Surrogate-model predictions

Within estimated r2SCAN+rVV10, LaVO4 (001) [P2_1/c] deposited on OsAl2 (001) [I4/mmm] is found to have a work of separation per unit area of 2.33 J/m2. TaN (10-11) [P-6m2] deposited on BiTi8O7 (010) [Cmmm] was studied in estimated r2SCAN+rVV10, where its work of separation per unit area equals 3.31 J/m2. Within estimated r2SCAN+rVV10, MgSiAs2 (101) [I-42d] deposited on AuBr (001) [P4_2/ncm] is found to have a work of separation per unit area of 0.26 J/m2. Within estimated r2SCAN+rVV10, P42/mnm MoO2(101) on P63/mmc Ru(0001) is found to have a work of separation per unit area of 3.04 J/m2.